A fitted model's guesses for materials that may not exist (not first-principles results):

With ML-r²SCAN+rVV10 and r²SCAN, we obtain for rhombohedral Bi$_{2}$SeS$_{2}$ [R$\bar{3}$m] a strongest infrared line of 89 cm-1.
Calculations on cubic LiGa$_{3}$Te$_{5}$ [P2$_{1}$3] with ML-r2SCAN yield a strongest infrared line of 240 cm-1.